Estimates, from a fitted model

For each compound: ML-estimated c-axis length [Å]; ML-estimated shear modulus μ [GPa]; ML-estimated formation enthalpy [eV/atom]
tetragonal SrCo0.98Ni1.02As2 (I4/mmm) is 10.92 32.4 -0.65
hexagonal Os0.22Ru0.78 (P63/mmc) is 4.995 216 -0.01
P4/mmm LaSn2BRu2 is 6.50 63 -0.53
P321 KCrMnF6 is 7.39 24.3 -3.04
trigonal KSmZnC6N6 (P-31c) is 12.00 9.0 -0.22
tetragonal LaFeAs2 (P4/nmm) is 8.84 41.6 -0.93
P6/mmm TbV6C6 is 8.25 151 -0.53
trigonal Cu2PO3 (P321) is 7.63 25.8 -1.47
R-3m Ta0.54Fe0.3Al0.04S0.12 is 12.62 91 -0.38
P63/mmc LiHfSe2 is 11.38 33.7 -1.55
tetragonal YGe2CuFe (I4/mmm) is 10.48 52 -0.51
rhombohedral Fe6Ge4O (R-3m) is 10.43 60 -0.30
trigonal YBaCo3.33Fe0.67O7 (P31c) is 9.06 42.2 -2.12
hexagonal TaCuS2 (P63/mmc) is 11.85 49.3 -0.94
rhombohedral In1.22Co3Sn0.78S2 (R-3m) is 14.03 60 -0.40
tetragonal LuRuPO (P4/nmm) is 8.50 76 -2.10